Output of a DFT surrogate for materials that may not exist:

formula; space group; system; method; remark; result
MgHg2ZnSe4; I-42m; -; ML-r2SCAN and r2SCAN+rVV10; -; clamped-ion dielectric permittivity ε(∞) 7.6
intermetallic Tm2Mg3ScFe6; No. 63; -; ML-r2SCAN; 4f levels left out; predicted energy gap 0.0 eV
amorphous silicon magnesium tantalum oxide (Mg/(Si+Mg+Ta) = 0.3, Ta/(Si+Mg+Ta) = 0.06); -; -; ML-r2SCAN; a learned potential made the glass; ΔEf -2.9 eV per atom
Ta3B4/silicon(111), with Ag segregated at the interface; -; -; ML-r2SCAN; -; specific interfacial energy 1.7 J m⁻²
orthorhombic perovskite yttrium scandate (001) covered by tetragonal barium titanate (100); -; -; ML-r2SCAN+rVV10; this method failed a lab check; W_sep 2.2 J m⁻²
lithium copper aluminum sulfide LiCuAl2S4; No. 36; -; ML-r2SCAN+rVV10; -; predicted energy gap 2.6 eV
intermetallic Sn2AgCu2; No. 71; (011) slab; ML-r2SCAN; -; work function φ 4.4 eV
intermetallic Zn8Fe2Rh; No. 12; -; ML-r2SCAN; -; ωp 3.8 eV
francium sodium niobium selenide FrNa2NbSe4; No. 121; temperature: 300; ML-r2SCAN+rVV10; -; κL (avg., isotopically pure, 300 K, r2SCAN-BTE) 0.5 W m⁻¹ K⁻¹
AgCrO3F; No. 1; -; ML-r2SCAN; -; hole effective mass 6 m₀
lanthanum gold telluride La2AuTe; No. 63; neutral vacancy on the Au sublattice, Au-rich; ML-r2SCAN; -; ΔEf 2.3 eV
In4Sc5; I4/m; (310) surface; ML-r2SCAN; -; specific surface energy 1.1 J m⁻²
C10H6AgNO2; No. 2; Cl replacing O; ML-r2SCAN with HSE06 band edges; further charges may be stable; (1+/0) level relative to the valence band maximum 1.4 eV
Ca(AlF4)3; No. 178; -; ML-r2SCAN; without LO-TO splitting; highest optical phonon frequency at Γ 660 1/cm
ζ-Fe2N-type ditungsten carbide (101) on top of trigonal tin diselenide (0001); -; -; ML-r2SCAN+rVV10 with HSE06 band edges; this method failed a lab check; electron Schottky barrier 0.2 eV
Cmcm DyCl3(001) on F-43m InP(110); -; -; ML-r2SCAN+rVV10 with HSE06 band edges; 4f levels left out; ΔEv (DyCl3 relative to InP) -3.0 eV